| crystal | method | remark | result |
|---|---|---|---|
| KNb0.5Sb0.5O3/KTaO3 on LaScO3(001) | an ML model of a dielectric-dependent hybrid + spin-orbit coupling | this method failed a lab check | valence-band offset (KNb$_{0.5}$Sb$_{0.5}$O$_3$ minus KTaO$_3$) -0.17 eV |
| Y0.5Bi0.5ScO3/Ba0.5Pb0.5TiO3 on NdGaO3(001) | an ML model of a dielectric-dependent hybrid + spin-orbit coupling | this method failed a lab check | valence-band offset (Y$_{0.5}$Bi$_{0.5}$ScO$_3$ minus Ba$_{0.5}$Pb$_{0.5}$TiO$_3$) 0.08 eV |
| β-AlIn0.25Ga0.75O3/β-AlGaO3 on β-Al1.5In0.5O3(001) | an ML model of a dielectric-dependent hybrid + spin-orbit coupling | this method failed a lab check | valence-band offset (β-AlIn$_{0.25}$Ga$_{0.75}$O$_3$ minus β-AlGaO$_3$) -0.03 eV |
| SrSn$_x$Ge$_{1-x}$O$_3$ (x = 0.75)/K$_x$Ag$_{1-x}$NbO$_3$ (x = 0.5) heterostructure on a (001) LaYO$_3$ substrate | an ML model of a dielectric-dependent hybrid + spin-orbit coupling | this method failed a lab check | valence-band offset (SrSn$_{0.75}$Ge$_{0.25}$O$_3$ minus K$_{0.5}$Ag$_{0.5}$NbO$_3$) -0.59 eV |
| β-Al$_{1.25}$In$_{0.25}$Ga$_{0.5}$O$_3$/β-Al$_{1.5}$In$_{0.25}$Ga$_{0.25}$O$_3$ heterostructure on a (010) β-Al$_{0.75}$Ga$_{1.25}$O$_3$ substrate | an ML model of a dielectric-dependent hybrid + spin-orbit coupling | this method failed a lab check | valence-band offset (β-Al$_{1.25}$In$_{0.25}$Ga$_{0.5}$O$_3$ minus β-Al$_{1.5}$In$_{0.25}$Ga$_{0.25}$O$_3$) 0.06 eV |
| KNbO$_3$/KTa$_x$Sb$_{1-x}$O$_3$ (x = 0.5) heterostructure on a (001) K$_{0.5}$Na$_{0.5}$NbO$_3$ substrate | an ML model of a dielectric-dependent hybrid + spin-orbit coupling | this method failed a lab check | valence-band offset (KNbO$_3$ minus KTa$_{0.5}$Sb$_{0.5}$O$_3$) 0.55 eV |
| β-(Al$_x$Ga$_{1-x}$)$_2$O$_3$ (x = 0.125)/β-Ga$_2$O$_3$ heterostructure on a (001) β-Al$_{1.5}$In$_{0.5}$O$_3$ substrate | an ML model of a dielectric-dependent hybrid + spin-orbit coupling | this method failed a lab check | valence-band offset (β-Al$_{0.25}$Ga$_{1.75}$O$_3$ minus β-Ga$_2$O$_3$) 0.00 eV |
| SrZr$_x$Hf$_{1-x}$O$_3$ (x = 0.25)/PbZrO$_3$ heterostructure on a (001) LaLuO$_3$ substrate | an ML model of a dielectric-dependent hybrid + spin-orbit coupling | this method failed a lab check | valence-band offset (SrZr$_{0.25}$Hf$_{0.75}$O$_3$ minus PbZrO$_3$) -1.17 eV |